Approximate values from a learned model for real and hypothetical materials (not first-principles results).

Formula & Space group & System & Functional & Remark & Result \\
\hline
glassy Ti$_{92}$B$_{8}$ (at.%) & - & - & ML-r²SCAN & a learned potential made the glass & mass density (ρ) 4.6 g/cm3 \\
In$_{0.1875}$Ga$_{0.8125}$As$_{0.375}$Sb$_{0.625}$/GaAs$_{0.0625}$Sb$_{0.9375}$ heterojunction, strained to InP$_{0.9375}$Sb$_{0.0625}$ (001) & - & - & ML-HSE06 + SOC & this method failed a lab check & electron barrier from In$_{0.1875}$Ga$_{0.8125}$As$_{0.375}$Sb$_{0.625}$ into GaAs$_{0.0625}$Sb$_{0.9375}$ 0.4 eV \\
Cs2NaAlF6 & R-3m & (01-12) surface & ML-r2SCAN+rVV10 & - & specific surface energy 0.5 J m⁻² \\
amorphous Hf41Al39Si20 oxynitride with 16% N & - & - & ML-r2SCAN+rVV10 & a learned potential made the glass & formation energy -3.0 eV per atom \\
NaGd$_{5}$Si$_{7}$O$_{22}$ & P2$_{1}$ & (11-1) surface & ML-r²SCAN & - & ionization energy 6.5 eV \\
LiMgBeBC$_{2}$ & Pmma & - & ML-TASK & - & predicted band gap 1.0 eV \\
glassy Co$_{88}$Nb$_{4}$B$_{8}$ (at.%) & - & - & ML-r²SCAN & a learned potential made the glass & formation energy 0.1 eV per atom \\
glassy Fe$_{76}$Zr$_{13}$Hf$_{11}$ (at.%) & - & - & ML-r²SCAN & a learned potential made the glass; the modulus is about 15% above a fully relaxed glass's & elastic modulus (E) 120 GPa \\
PbAlWO$_{6}$ & P-31c & - & ML-r²SCAN & - & plasma frequency 2.1 eV \\
Ca$_{2}$TiO$_{4}$ & Pnma & Li interstitial, under the most favorable growth conditions for the defect & ML-r2SCAN with HSE06 band edges & further charges may be stable & formation energy (E$_{F}$ = E$_{g}$/2) -0.7 eV \\
ZrRh$_{3}$(100) [Pm-3m] deposited on Cu$_{3}$NbSe$_{4}$(100) [P-43m] & - & - & ML-r2SCAN+rVV10 & this method failed a lab check & work of separation 2.0 J m⁻² \\
Be$_{5}$Co$_{5}$Ni$_{3}$B$_{3}$Pd$_{2}$ & I4mm & - & ML-r²SCAN & - & unscreened plasma frequency ω$_{p}$ from the r²SCAN functional 3.4 eV \\
B$_{2}$O$_{3}$–Al$_{2}$O$_{3}$–MgO–SiO$_{2}$ glass (43.7 mol% B$_{2}$O$_{3}$, 15.1 mol% Al$_{2}$O$_{3}$, 22.2 mol% MgO, 19 mol% SiO$_{2}$) & - & - & ML-r2SCAN+rVV10 & a learned potential made the glass & mass density (ρ) 2.3 g/cm3 \\
ScAs$_{3}$Se$_{6}$ & C2/c & - & ML-r2SCAN and r2SCAN+rVV10 & - & static k value 29 \\
KAsO$_{2}$ & C2/c & - & ML-HSE & - & optical permittivity ε$_{opt}$ 2.8 \\
Fe4Rh3Pt & I4/mmm & (411) surface & ML-r²SCAN & - & specific surface energy 2.3 J m⁻² \\
CaCd$_{2}$Te$_{3}$ & Cmc2$_{1}$ & (100) surface, from the bulk band edges & ML-r2SCAN+rVV10 & - & ionization energy 5.8 eV \\
NbCr$_{2}$/SiGe(110) Schottky junction & - & - & ML-r²SCAN & - & interfacial energy γ 0.5 J m⁻² \\
amorphous La78As22 oxide & - & - & ML-r²SCAN & a learned potential made the glass & formation energy -3.2 eV per atom \\
Mo$_{2}$RuAl & Immm & - & ML-DFT-LDA & - & shear modulus 127 GPa \\
amorphous SiO2/HfO2 with an oxide layer of 75% B and 25% Eu & - & - & ML-r²SCAN & a learned potential made the glass; this method failed a lab check; the HfO2 is largely crystalline & ΔVt -0.27 V \\
Li$_{2}$SrTiO$_{4}$ & I-42m & - & ML-r²SCAN & - & conduction-band effective mass 2.1 m_e \\
CaMg$_{14}$Zr & P-6m2 & - & ML-r²SCAN & - & bulk modulus B$_{0}$ 39 GPa \\
ML SnO contacted by VTe$_{2}$ & - & - & ML-r2SCAN+rVV10 & - & unrelaxed work of separation W$_{sep}$ 0.2 J m⁻² \\
Ta$_{2}$O$_{5}$–TiO$_{2}$–HfO$_{2}$ glass (37.9 mol% Ta$_{2}$O$_{5}$, 42.8 mol% TiO$_{2}$, 19.3 mol% HfO$_{2}$) & - & - & ML-r2SCAN+rVV10 & a learned potential made the glass & mass density (ρ) 6.9 g/cm3 \\
BaAg$_{2}$Hg$_{2}$O$_{4}$ & P4/nbm & - & ML-r²SCAN & - & ΔH$_{f}$ -0.9 eV per atom \\
NaSr$_{2}$ReN$_{4}$ & P2$_{1}$/m & (10-2) surface, from the bulk band edges & ML-r²SCAN & - & ionization energy 3.0 eV \\
MgScAlO$_{4}$ & P4$_{1}$22 & interstitial Sc & an ML model of the study of a defect (r2SCAN, against HSE06's band edges) & further charges may be stable & defect formation energy at mid-gap under the most favorable growth conditions 0.3 eV \\
Th$_{3}$SnTe$_{2}$O$_{14}$ & Pc & - & ML-r²SCAN & - & bulk modulus B$_{0}$ 143 GPa \\
Sr$_{8}$MgCr$_{2}$ & C2/m & - & ML-r²SCAN & - & plasma frequency 1.5 eV \\
BiSc3S6 & C2/c & - & ML-HSE & - & predicted band gap 2.3 eV \\
Cr2CoC & Pnma & - & ML-r²SCAN & - & ΔH$_{f}$ 0.1 eV per atom \\